Surrogate-model predictions

Formula & Functional & Remark & Result \\
\hline
Gd2BiO2(103) deposited on Dy2O2Te(103) & ML-r2SCAN+rVV10 & this method failed a lab check: work of separation & work of interfacial separation 1.41 J m-2 \\
Cmcm CaTi2O4(001) on P63/mmc Er(0001) & ML-r2SCAN+rVV10 & - & work of interfacial separation 2.54 J m-2 \\
LaCd(110) deposited on NbPd3(112) & ML-r2SCAN+rVV10 & - & work of interfacial separation 3 J m-2 \\
Fm-3m Co2FeAl(111) on R-3m Pt2Te3(0001) & ML-r2SCAN+rVV10 & - & work of interfacial separation 2.35 J m-2 \\
Hf(10-10) deposited on ZnF2(110) & ML-r2SCAN+rVV10 & this method failed a lab check: work of separation & work of interfacial separation 2.87 J m-2 \\
BaO2(001) deposited on Ga2AsP(100) [zincblende (110)] & ML-r2SCAN+rVV10 & - & work of interfacial separation 0.49 J m-2 \\
Nb(100) deposited on monoclinic ZrO2(11-1) & ML-r2SCAN+rVV10 & this method failed a lab check: work of separation & work of interfacial separation 2.34 J m-2 \\
ZrC(100) deposited on NiGe(001) & ML-r2SCAN+rVV10 & - & work of interfacial separation 2.14 J m-2 \\
CoGa(111) deposited on hexagonal MoTe2(0001) & ML-r2SCAN+rVV10 & this method failed a lab check: work of separation & work of interfacial separation 1.19 J m-2 \\
ThIr5(0001) deposited on BaHCl(001) & ML-r2SCAN+rVV10 & this method failed a lab check: work of separation & work of interfacial separation 0.83 J m-2 \\
Pm-3m Fe4N(110) on Pnma Ir2Si(010) & ML-r2SCAN+rVV10 & - & work of interfacial separation 4.57 J m-2 \\
Pd3Te2(010) deposited on Ba3V2O8(01-12) & ML-r2SCAN+rVV10 & this method failed a lab check: work of separation & work of interfacial separation 0.67 J m-2 \\
LuMg(110) deposited on Zr5Te4(110) & ML-r2SCAN+rVV10 & - & work of interfacial separation 1.61 J m-2 \\
Pm-3m FeRh(110) on Pnma TiB(001) & ML-r2SCAN+rVV10 & - & work of interfacial separation 4.45 J m-2 \\
GaSb(100) deposited on ZnIn2Te4(001) & ML-r2SCAN+rVV10 & - & work of interfacial separation 0.83 J m-2 \\
Cmcm FeAl6(100) on I41/amd HfSiO4(101) & ML-r2SCAN+rVV10 & this method failed a lab check: work of separation & work of interfacial separation 1.86 J m-2 \\
Ima2 Sr2In2O5(100) on P4/nmm CaHBr(001) & ML-r2SCAN+rVV10 & - & work of interfacial separation 0.41 J m-2 \\
Fd-3m LaRh2(100) on I4/mmm TiH2(101) & ML-r2SCAN+rVV10 & - & work of interfacial separation 2.61 J m-2 \\
Sr(001) coating on RuSi(110) & ML-r2SCAN+rVV10 & this method has passed no lab check, and failed one on pairs that react & work of separation (WoS) 1.77 J m-2 \\
P4/mmm TiAlN2(001) [rock salt (100)] on Cmcm HfSi2(021) & ML-r2SCAN+rVV10 & - & work of interfacial separation 2.03 J m-2 \\
Au(111) coating on ZrC(001) & ML-r2SCAN+rVV10 & this method has passed no lab check, and failed one on pairs that react & work of separation (WoS) 1.99 J m-2 \\
AlN(0001)B deposited on ZnO(10-10) & ML-r2SCAN+rVV10 & - & work of interfacial separation 2.71 J m-2 \\
I41md NbP(101) on P42/mnm RuO2(100) & ML-r2SCAN+rVV10 & - & work of interfacial separation 3.76 J m-2 \\
Ir3Si4(100) deposited on BaAg5(10-10) & ML-r2SCAN+rVV10 & - & work of interfacial separation 2.14 J m-2 \\
Nb3Au(100) deposited on Ta5Ge3(110) & ML-r2SCAN+rVV10 & - & work of interfacial separation 4.23 J m-2 \\
Cd(0001) coating on MoB(110) & ML-r2SCAN+rVV10 & this method has passed no lab check, and failed one on pairs that react & work of separation (WoS) 1.89 J m-2 \\
AlF3(01-12) deposited on PtS(101) & ML-r2SCAN+rVV10 & - & work of interfacial separation 0.38 J m-2 \\
Os(0001) deposited on SrBiO3(011) & ML-r2SCAN+rVV10 & this method failed a lab check: work of separation & work of interfacial separation 1.78 J m-2 \\
Co2FeAl(110) deposited on LaH2(110) & ML-r2SCAN+rVV10 & - & work of interfacial separation 2.08 J m-2 \\
Cu2WS4(001) deposited on ZnO(10-10) & ML-r2SCAN+rVV10 & - & work of interfacial separation 0.42 J m-2 \\
IrGe4(0001) deposited on Tm(0001) & ML-r2SCAN+rVV10 & - & work of interfacial separation 3.73 J m-2 \\
CaSc2O4(100) deposited on BP(111)B & ML-r2SCAN+rVV10 & - & work of interfacial separation 1.01 J m-2 \\